# Values estimated by a neural network for real and hypothetical materials (not calculations)

Formula; Space group; Theory; Estimated bandgap energy [eV]
VAsO2Br; P21/m, monoclinic; ML-HSE06 hybrid DFT; 3.4
Ba4Mn2Cd2SbAs3F4; Cmm2, orthorhombic; ML-HSE06 hybrid DFT; 1.2
Zr3SnO4F6; Fm-3m; ML-HSE06 hybrid DFT; 3.5
Ag2NiF6; P21/c, monoclinic; ML-HSE06 hybrid DFT; 1.9
Y4GeSeS2; P2/m, monoclinic; ML-HSE06 hybrid DFT; 0.0
NbVO2; P-42m, tetragonal; ML-HSE06 hybrid DFT; 0.0
Eu3Cu3(VO4)4; P21/c, monoclinic; ML-HSE06 hybrid DFT; 0.3
Hf2ZrSn3O9; P21/c; ML-QSGW; 4.1
ZnMgTe2; I-42d; ML-HSE06 hybrid DFT; 2.8
Sr16Fe6Sn2GeN8; R-3m, rhombohedral; ML-HSE06 hybrid DFT; 0.1
RbTlPtF6; P312, trigonal; ML-HSE06 hybrid DFT; 4.4
PbRh2I2Br2; C2/m, monoclinic; ML-HSE06 hybrid DFT; 1.6
Ba4CoNiO6; Pnma, orthorhombic; ML-HSE06 hybrid DFT; 3.3
Rb3In12Te2Au4I27; C2/m, monoclinic; ML-HSE06 hybrid DFT; 1.7
Cs4PtO4; I4/m; ML-HSE06 hybrid DFT; 1.3
NaVO3; P4/mbm, tetragonal; ML-GW (G0W0 from r2SCAN); 4.2
WSiO4; C2/m, monoclinic; ML-HSE06 hybrid DFT; 1.3
In2V3BiO12; P2, monoclinic; ML-HSE06 hybrid DFT; 3.3
LaAg2TeO6; P21/c; ML-HSE06 hybrid DFT; 0.3
Cd4Hg8Ge3Se18; Cc; ML-G0W0 with spin-orbit coupling; 0.9
K2Bi(CS3)(PS4); P21/m, monoclinic; ML-HSE06 hybrid DFT; 2.8
Sr4V4Sn2O15; Cmm2, orthorhombic; ML-HSE06 hybrid DFT; 2.0
Sr2ScInO5; Pnma; ML-HSE06 hybrid DFT; 3.8
Ca3PtSb3; C2/m, monoclinic; ML-HSE06 hybrid DFT; 0.0
Na2CrPaSe4; Pmm2, orthorhombic; ML-HSE06 hybrid DFT; 0.2
BiIn2GaS6; C2/c; ML-HSE06 hybrid DFT; 2.4
Nb2Rh2GaSb; I-42d, tetragonal; ML-HSE06 hybrid DFT; 0.9
Ag2ZnGeSe4; Pc, monoclinic; ML-DD-r2SCANH with spin-orbit coupling; 1.6
Cs4CoTe6MoCl5; Cm, monoclinic; ML-HSE06 hybrid DFT; 1.1
PaMnBeCrO6; C2/c, monoclinic; ML-HSE06 hybrid DFT; 3.1
Be5Sn2N6; C222; ML-HSE06 hybrid DFT; 3.1
ordered Cs0.5K0.5YS2; Cmcm, orthorhombic; ML-HSE06 hybrid DFT; 2.9